Predictions of a model fitted to DFT for known or invented materials (not first-principles results).

Q: What does ML-r2SCAN with HSE06 band edges give for a Li-for-Mg substitution in anti-bixbyite Mg$_3$P$_2$ (growth conditions giving the lowest defect formation energy) (remark: further charges may be stable)?
A: The formation energy (E$_F$ = E$_g$/2) is 0.80 eV.

Task: estimate the ML-r²SCAN result for Al$_2$Pd$_2$O$_5$(100) surface [Pmma].
Answer: E$_{surf}$ 1.14 J/m2

Task: estimate the ML-r2SCAN with HSE06 band edges result for Pt$_2$Sn$_3$/Ge(110) (remark: this method failed a lab check).
Answer: Φ$_{Bn}$ 0.68 eV

Task: estimate the ML-r2SCAN+rVV10 result for HgMg4S5 [R3m].
Answer: shear modulus μ 19.5 GPa

Task: estimate the ML-r²SCAN result for WPdO$_3$ [P4mm].
Answer: formation energy from the elements -1.49 eV atom⁻¹

Task: estimate the ML-r2SCAN+rVV10 result for the cubic Li(111)/orthorhombic Cu$_3$Sn(100) interface (remark: this method failed a lab check).
Answer: work per unit area to separate the interface into two free surfaces 1.81 J/m2

Task: estimate the ML-r²SCAN result for SnGa$_8$Zn$_6$ [R-3].
Answer: shear modulus μ 17.0 GPa

Task: estimate the ML-GGA-PBEsol result for Ru$_2$LaSiN [Cmcm].
Answer: bulk elastic modulus 194 GPa